Estimated by a model fitted to DFT

InP (indium(III) phosphide), complex of a substitutional As impurity at the In site and a substitutional B impurity at the In site | ML-HSE06 | binding energy (positive if they attract) (As_In(+2) + B_In(0) → As_In–B_In(+2)): 0.03 eV
HfO2 (Pca21), Fe on Hf's site next to interstitial Ni | estimated HSE06 (remark: shallow levels aren't counted) | transition level above valence band (+1/0): 2.39 eV
theta-aluminum oxide, complex of a substitutional Cl impurity at the O site and a F interstitial | estimated HSE06 | binding energy (positive if they attract) (Cl_O(+1) + F_i(-1) → Cl_O–F_i(0)): 1.21 eV
2H-molybdenum disulphide (P6$_{3}$/mmc), complex of a substitutional F impurity at the S site and a substitutional Fe impurity at the Mo site | ML-HSE06 | binding energy (positive if they attract) (Fermi level at the conduction band's bottom): 0.08 eV
Si (silicon), complex of substitutional Ag and a Fe interstitial | ML-estimated HSE06 | binding energy (positive if they attract) (Ag_Si(0) + Fe_i(0) → Ag_Si–Fe_i(0)): 1.07 eV
β-gallium(III) oxide, complex of a substitutional Sc impurity at the Ga site and a N interstitial | ML-estimated HSE06 (remark: shallow levels aren't counted) | transition level above valence band (0/-1): 2.69 eV
anatase titania, complex of a substitutional Ca impurity at the Ti site and a Na interstitial | ML-predicted HSE06 (remark: shallow levels aren't counted) | transition level above valence band (+1/-1): 1.17 eV
4H-silicon carbide, complex of a substitutional Na impurity at the Si site and a substitutional Sc impurity at the C site | ML-HSE06 | binding energy (positive if they attract) (Fermi level at the valence band's top): 3.23 eV